{"compound": "rhombohedral In2SbTe", "space_group": "R3m", "method": "ML-r2SCAN+rVV10", "shear modulus [GPa]": 15.1}